## Rb$_2$Mg$_{12}$B$_3$F$_{35}$ (P2$_1$)
ML-HSE06 results
predicted VBM–CBM gap: 9.1 eV

## SrBeSi3O8 (P1)
ML-HSE06 results
predicted VBM–CBM gap: 6.8 eV

## CdSiH$_2$F$_8$ (C2/m)
ML-HSE06 results
predicted VBM–CBM gap: 7.7 eV

## CsS$_4$ (P2$_1$/c)
ML-HSE06 results
predicted VBM–CBM gap: 2.5 eV

## AmB$_4$O$_7$ (Pmn2$_1$)
ML-HSE06 results
predicted VBM–CBM gap: 4.3 eV

## Sr$_6$In$_4$Si$_3$Te$_4$Se$_{14}$ (Pnma)
ML-HSEsol results
predicted VBM–CBM gap: 2.2 eV

## NaZn4As3 (P3m1)
ML-HSE06 results
predicted VBM–CBM gap: 0.7 eV

## Li$_2$Nb$_3$O$_3$ (R$\bar{3}$m)
ML-HSE06 results
predicted VBM–CBM gap: 0.0 eV

## La$_{16}$Zn$_4$Bi$_6$Sb$_4$Te$_{11}$ (R$\bar{3}$m)
ML-HSE06 results
predicted VBM–CBM gap: 0.0 eV

## Al$_8$Si$_3$GeTe$_4$ (I$\bar{4}$2d)
ML-DD-RSH-CAM with spin-orbit coupling results
predicted VBM–CBM gap: 1.4 eV

## NaSr3TaO6 (R-3c)
ML-G0W0 with spin-orbit coupling results
predicted VBM–CBM gap: 6.2 eV

## (NO)(AsF$_6$) (P1)
ML-PBE0 results
predicted VBM–CBM gap: 6.1 eV

## NaY$_2$InS$_4$ (R$\bar{3}$m)
ML-evGW0 results
predicted VBM–CBM gap: 2.8 eV

## Mg$_2$ScIn$_2$GaO$_8$ (C2/m)
ML-HSE06 results
predicted VBM–CBM gap: 4.0 eV

## LiS3H2 (P6122)
ML-HSEsol results
predicted VBM–CBM gap: 3.1 eV

## Li$_{14}$MgSi$_4$ (I$\bar{4}$2d)
ML-HSE06 results
predicted VBM–CBM gap: 0.4 eV